Estimated by a model fitted to DFT

ML-predicted r²SCAN+rVV10 run on hexagonal NiSb(0001) deposited on hexagonal BaAg₅(0001) finished: ideal work of separation (W_sep) = 2.17 J m-2
ML-predicted r²SCAN+rVV10 run on hexagonal Zr₅Ge₃(101̄0) deposited on cubic FeS₂(100) (remark: this method failed a lab check: work of separation) finished: ideal work of separation (W_sep) = 2.98 J m-2
ML-predicted r²SCAN+rVV10 run on Pd(001) on B-ended ScB2(11−21) (aluminium diboride structure) (remark: this method has passed no lab check, and failed one on pairs that react) finished: separation work = 4.27 J m-2
ML-predicted r²SCAN+rVV10 run on Sn-ended Ti₂SnC(0001) (211 MAX structure)–Al(001) interface (remark: this method has passed no lab check, and failed one on pairs that react) finished: separation work = 1.81 J m-2
ML-predicted r²SCAN+rVV10 run on L21 Co₂FeAl(100) deposited on monoclinic NdS₂(010) (remark: this method failed a lab check: work of separation) finished: ideal work of separation (W_sep) = 2.08 J m-2
ML-predicted r²SCAN+rVV10 run on Re-ended ReB₂(0001) (rhenium diboride structure)–Ga(010) interface (remark: this method has passed no lab check, and failed one on pairs that react) finished: separation work = 3.63 J m-2
ML-predicted r²SCAN+rVV10 run on B₂₇-TiB(001) deposited on zircon-type ZrSiO₄(110) (remark: this method failed a lab check: work of separation) finished: ideal work of separation (W_sep) = 1.82 J m-2
ML-predicted r²SCAN+rVV10 run on cubic Cu₃Au(110) deposited on orthorhombic Pd₂B(101) finished: ideal work of separation (W_sep) = 2.8 J m-2
ML-predicted r²SCAN+rVV10 run on fcc Ag(111) deposited on tetragonal BaHI(001) (remark: this method failed a lab check: work of separation) finished: ideal work of separation (W_sep) = 0.4 J m-2
ML-predicted r²SCAN+rVV10 run on bcc W(100) deposited on cubic LaCd(100) finished: ideal work of separation (W_sep) = 2.83 J m-2
ML-predicted r²SCAN+rVV10 run on L12 VRh₃(110) deposited on orthorhombic BaAu₂P₄(001) (remark: this method failed a lab check: work of separation) finished: ideal work of separation (W_sep) = 3.55 J m-2
ML-predicted r²SCAN+rVV10 run on hexagonal Tb(0001) deposited on cubic SrSe(100) (remark: this method failed a lab check: work of separation) finished: ideal work of separation (W_sep) = 0.81 J m-2
ML-predicted r²SCAN+rVV10 run on B-ended MgB₂(101̄4) (aluminium diboride structure)–Re(0001) interface (remark: this method has passed no lab check, and failed one on pairs that react) finished: separation work = 3.36 J m-2
ML-predicted r²SCAN+rVV10 run on rhombohedral LaCuO₃(011̄2) deposited on antifluorite Rh₂P(100) finished: ideal work of separation (W_sep) = 4 J m-2
ML-predicted r²SCAN+rVV10 run on hexagonal Cd(101̄0) deposited on D03 Fe₃Al(110) finished: ideal work of separation (W_sep) = 2.15 J m-2
ML-predicted r²SCAN+rVV10 run on orthorhombic Sr₃P₄(010) deposited on fergusonite GdNbO₄(010) finished: ideal work of separation (W_sep) = 0.9 J m-2
ML-predicted r²SCAN+rVV10 run on AuCu3-type TmIn₃(110) deposited on orthorhombic FeAl₆(100) finished: ideal work of separation (W_sep) = 1.96 J m-2
ML-predicted r²SCAN+rVV10 run on Y₂Si₂O₇(110) (thortveitite structure)–Sn(100) interface (remark: this method failed a lab check: a work of adhesion's change between two substrates) finished: separation work = 0.48 J m-2
ML-predicted r²SCAN+rVV10 run on orthorhombic Pd₇Se₄(100) deposited on orthorhombic Bi₂GeO₅(100) (remark: this method failed a lab check: work of separation) finished: ideal work of separation (W_sep) = 0.93 J m-2
ML-predicted r²SCAN+rVV10 run on TiSi₂(111) (C49 structure)–Tl(0001) interface (remark: this method has passed no lab check, and failed one on pairs that react) finished: separation work = 1.15 J m-2
ML-predicted r²SCAN+rVV10 run on cubic Nb₃Ge(100) deposited on tetragonal Ba₃TiS₅(001) (remark: this method failed a lab check: work of separation) finished: ideal work of separation (W_sep) = 1.25 J m-2
ML-predicted r²SCAN+rVV10 run on cubic TiW(100) [bcc (100)] deposited on fcc Ac(100) finished: ideal work of separation (W_sep) = 2.05 J m-2
ML-predicted r²SCAN+rVV10 run on trigonal Si₃N₄(101̄0) deposited on orthorhombic LaGaO₃(001) finished: ideal work of separation (W_sep) = 2.96 J m-2
ML-predicted r²SCAN+rVV10 run on hexagonal LaZn₅(0001) deposited on cubic ZrRh₃(111) finished: ideal work of separation (W_sep) = 3.91 J m-2
ML-predicted r²SCAN+rVV10 run on WB(110) (α-MoB structure)–Pb(111) interface (remark: this method has passed no lab check, and failed one on pairs that react) finished: separation work = 1.53 J m-2
ML-predicted r²SCAN+rVV10 run on Pm-3m MgAu(110) on Fm-3m Ni(111) finished: ideal work of separation (W_sep) = 2.93 J m-2
ML-predicted r²SCAN+rVV10 run on orthorhombic BaAg₂(112) deposited on hexagonal WSe₂(0001) (remark: this method failed a lab check: work of separation) finished: ideal work of separation (W_sep) = 0.75 J m-2
ML-predicted r²SCAN+rVV10 run on cubic CdSe(110) deposited on c-BN(110) finished: ideal work of separation (W_sep) = 0.38 J m-2
ML-predicted r²SCAN+rVV10 run on rhombohedral PdCoO₂(011̄5) deposited on hexagonal Hf(101̄1) finished: ideal work of separation (W_sep) = 4.96 J m-2
ML-predicted r²SCAN+rVV10 run on pyrite-type PdSb₂(111) deposited on monoclinic Pt₆Si₅(001) finished: ideal work of separation (W_sep) = 2.27 J m-2
ML-predicted r²SCAN+rVV10 run on tetragonal Pd₄S(100) deposited on tetragonal BaSrTi₂O₆(100) [perovskite (110)] (remark: this method failed a lab check: work of separation) finished: ideal work of separation (W_sep) = 1.22 J m-2
ML-predicted r²SCAN+rVV10 run on orthorhombic P₂O₅(100) deposited on orthorhombic HfGeTe₄(010) finished: ideal work of separation (W_sep) = 0.13 J m-2